According to ML-r²SCAN, Pt7Zr2 in C2/m, No. 12 has a resistivity times mean free path of 18.5 ×10⁻¹⁶ Ω m².
According to ML-r²SCAN, GeMg2Sn2 in Cmmm, No. 65 has a resistivity times mean free path of 9.8 ×10⁻¹⁶ Ω m².